## amorphous SiO₂/HfO₂ stack with an oxide layer whose cations are 75% gallium and 25% neodymium
ML-r²SCAN results
remark: a learned potential made the glass; this method failed a lab check; the HfO2 is largely crystalline
gate threshold voltage shift: -0.122 V

## amorphous SiO₂/HfO₂ stack with an oxide layer whose cations are 75% zirconium and 25% thorium
ML-r²SCAN results
remark: a learned potential made the glass; this method failed a lab check; the HfO2 is largely crystalline
gate threshold voltage shift: -0.177 V

## amorphous SiO₂/HfO₂ stack with an oxide layer whose cations are 75% lutetium and 25% protactinium
ML-r²SCAN results
remark: a learned potential made the glass; this method failed a lab check; the HfO2 is largely crystalline
gate threshold voltage shift: -0.128 V

## amorphous SiO2/HfO2 with an oxide layer of 75% Ra and 25% Lu
ML-r²SCAN results
remark: a learned potential made the glass; this method failed a lab check; the HfO2 is largely crystalline
gate threshold voltage shift: -0.906 V

## amorphous SiO₂/HfO₂ stack with an oxide layer whose cations are 75% rubidium and 25% strontium
ML-r²SCAN results
remark: a learned potential made the glass; this method failed a lab check; the HfO2 is largely crystalline
gate threshold voltage shift: -2.014 V

## amorphous SiO2/HfO2 with an oxide layer of Ac, at 10.9×10¹⁴ cations/cm²
ML-r²SCAN results
remark: a learned potential made the glass; this method failed a lab check; the HfO2 is largely crystalline
gate threshold voltage shift: -0.599 V

## amorphous SiO2/HfO2 with an oxide layer of 75% Ho and 25% Ga
ML-r²SCAN results
remark: a learned potential made the glass; this method failed a lab check; the HfO2 is largely crystalline
gate threshold voltage shift: -0.265 V

## amorphous SiO2/HfO2 with an oxide layer of 75% Pa and 25% Sr
ML-r²SCAN results
remark: a learned potential made the glass; this method failed a lab check; the HfO2 is largely crystalline
gate threshold voltage shift: -0.366 V

## amorphous SiO₂/HfO₂ stack with an oxide layer whose cations are 75% gadolinium and 25% cerium
ML-r²SCAN results
remark: a learned potential made the glass; this method failed a lab check; the HfO2 is largely crystalline
gate threshold voltage shift: -0.478 V

## amorphous SiO₂/HfO₂ with a dipole layer of Ti oxide (3.6×10¹⁴ cations/cm²)
ML-r²SCAN results
remark: a learned potential made the glass; this method failed a lab check; the HfO2 is largely crystalline
gate threshold voltage shift: -0.090 V

## amorphous SiO₂/HfO₂ stack with an oxide layer whose cations are 50% lithium and 50% uranium
ML-r²SCAN results
remark: a learned potential made the glass; this method failed a lab check; the HfO2 is largely crystalline
gate threshold voltage shift: -0.594 V

## amorphous SiO₂/HfO₂ stack with an oxide layer whose cations are 75% titanium and 25% silver
ML-r²SCAN results
remark: a learned potential made the glass; this method failed a lab check; the HfO2 is largely crystalline
gate threshold voltage shift: -0.377 V